# Predictions of a model fitted to DFT (not first-principles results)

ML-HSE06 hybrid DFT predicts that LaErSc2O6 (Pmc21) (remark: 4f levels left out) has an estimated energy gap of 6.19 eV.

ML-HSE06 hybrid DFT predicts that C12H6N2O2S2 (P2_1/c, no. 14) has an estimated energy gap of 3.00 eV.

ML-HSE06 hybrid DFT predicts that BaZrN3 (P2_1/c, no. 14) has an estimated energy gap of 1.55 eV.

ML-HSE06 hybrid DFT gives LiZr2N3 (Immm, no. 71) an estimated energy gap of 1.43 eV.

ML-HSE06 hybrid DFT predicts that LuAl31O48 (R3, no. 146) has an estimated energy gap of 7.38 eV.

ML-HSE06 hybrid DFT predicts that Al2Zn2GeCN6 (P-1, no. 2) has an estimated energy gap of 3.94 eV.

ML-HSE06 hybrid DFT predicts that HfBi3Sb3Te2 (P-62m, no. 189) has an estimated energy gap of 0.00 eV.

ML-HSE06 hybrid DFT gives Fe2Sc3W(PO4)6 (P1) an estimated energy gap of 1.96 eV.